Properties predicted by machine learning for known or invented materials (not calculations)

monoclinic ZnAgF₅ (C2/c) | ML-r2SCAN shifted to the HSE06 gap | Δn(589 nm) 1.37
Cs4PdTe2S8 (P-1) | ML-r2SCAN+rVV10 shifted to the HSE06 gap | Δn(589 nm) 0.53
Ag2SbAsSe2O2 (P4/nmm) | ML-r2SCAN shifted to the HSE06 gap | Δn(589 nm) 0.69
monoclinic C₁₃H₁₃BrN₂O₂ (P2₁) | ML-r2SCAN+rVV10 shifted to the HSE06 gap | Δn(589 nm) 0.26
rhombohedral KSr₂InBr₆ (R3) | ML-r2SCAN+rVV10 shifted to the HSE06 gap | Δn(589 nm) 0.0169
tetragonal DyHO (P4/nmm) | an ML model of an independent-particle absorption spectrum (r2SCAN+rVV10, shifted to HSE06's gap) | Δn(589 nm) 0.037
P3Ti3Te2O16 (Cm) | ML-r2SCAN+U shifted to the HSE06 gap | Δn(589 nm) 0.31
Ba2GaAlS5 (Cmc21) | ML-r2SCAN shifted to the HSE06 gap + spin-orbit coupling | Δn(589 nm) 0.083
trigonal CaMnMoO₆ (P312) | ML-r2SCAN+U shifted to the HSE06 gap | Δn(589 nm) 0.25
triclinic Cs₄U₃W₃O₂₀ (P1) | ML-r2SCAN shifted to the HSE06 gap | Δn(589 nm) 0.051
tetragonal Na₂H₃IO₆ (I4̄) | ML-r2SCAN+rVV10 shifted to the HSE06 gap | Δn(589 nm) 0.047
orthorhombic KSmSiS₄ (P2₁2₁2₁) | ML-r2SCAN+rVV10 shifted to the HSE06 gap | Δn(589 nm) 0.089
triclinic Rb₂Sc₂Zn₂Ge₃S₁₀ (P1̄) | ML-r2SCAN+rVV10 shifted to the HSE06 gap | Δn(589 nm) 0.217
trigonal SrRu₂O₆ (P3̄1m) | ML-r2SCAN shifted to the HSE06 gap | Δn(589 nm) 0.85
trigonal Na₂GdAlCl₈ (P3₁) | ML-r2SCAN+rVV10 shifted to the HSE06 gap | Δn(589 nm) 0.0083
hexagonal RaZrGe₃O₉ (P6̄c2) | ML-r2SCAN shifted to the HSE06 gap | Δn(589 nm) 0.0189